Surrogate-model predictions

Ti3SiC2(10-12)/VB2(10-12) junction
functional: ML-predicted r²SCAN+rVV10
interface separation energy: 4.3 J/m^2

Cr(110) bonded to S-terminated Ti2SC(0001)
functional: ML-predicted r²SCAN+rVV10
remark: this method has passed no lab check, and failed one on pairs that react
work of interfacial separation per unit area: 2.8 J/m^2

HoS(100)/Ca4Bi2O(001) junction
functional: ML-predicted r²SCAN+rVV10
remark: this method failed a lab check: work of separation
interface separation energy: 0.7 J/m^2

Pm-3m NdZn(110) on F-43m InP(110)
functional: ML-predicted r²SCAN+rVV10
remark: this method failed a lab check: work of separation
interface separation energy: 1.8 J/m^2

IrGe(001)/KLaO2(10-14) junction
functional: ML-predicted r²SCAN+rVV10
remark: this method failed a lab check: work of separation
interface separation energy: 1.2 J/m^2

Pmmn Cu3Ge(100) on P312 SrGeTeO6(0001)
functional: ML-predicted r²SCAN+rVV10
remark: this method failed a lab check: work of separation
interface separation energy: 0.4 J/m^2

NbGe2(10-10)/ZnGa2O4(110) junction
functional: ML-predicted r²SCAN+rVV10
remark: this method failed a lab check: work of separation
interface separation energy: 1.7 J/m^2

Nb(110) on HfSiO4(100) (zircon structure)
functional: ML-predicted r²SCAN+rVV10
remark: this method failed a lab check: a work of adhesion's change between two substrates
work of interfacial separation per unit area: 1.5 J/m^2

MoP2(010)/MoSi2(001) junction
functional: ML-predicted r²SCAN+rVV10
interface separation energy: 2 J/m^2

Pd(111) bonded to NbSi2(0001)
functional: ML-predicted r²SCAN+rVV10
remark: this method has passed no lab check, and failed one on pairs that react
work of interfacial separation per unit area: 4.3 J/m^2

Ag(111)/TaN(10-11) (P-62m) junction
functional: ML-predicted r²SCAN+rVV10
interface separation energy: 1.9 J/m^2

P213 RhSi(110) on I4/mmm NbGa3(001)
functional: ML-predicted r²SCAN+rVV10
interface separation energy: 2.9 J/m^2

Pnma Ir3Si4(100) on P63/mmc Cd(10-10)
functional: ML-predicted r²SCAN+rVV10
interface separation energy: 2 J/m^2

Zr2Si(001)/Hf(0001) junction
functional: ML-predicted r²SCAN+rVV10
interface separation energy: 3.6 J/m^2

Li3P(10-10)/MgI2(0001) junction
functional: ML-predicted r²SCAN+rVV10
interface separation energy: 0.2 J/m^2

Ga2Te5(121)/Nd2O2Te(103) junction
functional: ML-predicted r²SCAN+rVV10
interface separation energy: 0.7 J/m^2